SrYMn2O6 (space group P63/mmc) by ML-DFT-r2SCAN => bulk modulus 181 GPa
Ga₀.₅₆₂₅In₀.₄₃₇₅P–GaP₀.₆₂₅As₀.₃₇₅ heterointerface on AlP(001) by ML-HSE06 with spin–orbit coupling (remark: this method failed a lab check) => electron barrier from the first layer into the second 0.1 eV
perovskite CaSnO₃, Li dopant on a Ca site by ML-DD-RSH-CAM (remark: further charges may be stable) => transition level above valence band (0/-1) 2.0 eV
Zr₃Nb₄Ni₅CS₈ (space group P2₁/m, monoclinic) by ML-DFT-r2SCAN => energy of formation -1.1 eV per atom
Sc₂Ti₄Al₃C₃ (space group C2/c, monoclinic) by ML-DFT-r2SCAN => shear modulus 106 GPa
Rb4CdSb2 (space group R-3m) by ML-r2SCAN+rVV10 => mean electron mass 0.25 electron masses
In0.8125Ga0.1875As0.6875P0.3125/Hg0.4375Mg0.5625S0.1875Se0.8125 on Hg0.6875Mg0.3125Se(001) by ML-HSE06 with spin–orbit coupling (remark: this method failed a lab check) => electron barrier from the first layer into the second 0.2 eV
amorphous Zr₀.₅₃Si₀.₂₅Ta₀.₂₂O₂.₁₁ by ML-r2SCAN+rVV10 (remark: a learned potential made the glass) => Young's modulus 103 GPa
AgAlSe₂(110) surface (space group P4₂/m, tetragonal) by ML-r2SCAN+rVV10 => surface energy 0.2 J/m²
BiSb₂I₂Cl₉ (space group C2/m, monoclinic) by ML-r2SCAN and r2SCAN+rVV10 => electronic permittivity 4.4
ordered Sn₁.₅Ge₁.₅Te₄ (space group Pmn2₁, orthorhombic) by ML-r2SCAN+rVV10, from the Fermi surface => mean plasma frequency 2.3 eV
Li5Br4Cl (space group P3m1), (11-20) surface by ML-DFT-r2SCAN => surface energy 0.2 J/m²
CaZnO₂ (space group Pna2₁, orthorhombic), La dopant on a Ca site by ML-r2SCAN with HSE06 band edges (remark: further charges may be stable) => transition level above valence band (+1/0) 3.8 eV
cubic Yb(110)/NiAs-type TiS(101̄0) by ML-r2SCAN+rVV10 (remark: this method failed a lab check) => work of separation 1.8 J/m²
B3 AlSb(100)/chalcopyrite-type ZnSnSb₂(100) by ML-r2SCAN+rVV10 (remark: this method failed a lab check) => work of separation 1.5 J/m²
amorphous Hf₀.₆₉Zr₀.₂₁Ti₀.₁Ox by ML-r2SCAN+rVV10 (remark: a learned potential made the glass) => density 8.2 g/cm³